Surrogate-model predictions

- ZrRu(111)/Mg(10-11): estimated r2SCAN+rVV10 work of separation per unit area 3.18 J/m^2